Values estimated by a neural network for known or invented materials (not simulated directly):

We ran ML-DFT (r2SCAN) on CaNi4S in Cmcm and found that its formation energy is -0.43 eV/atom.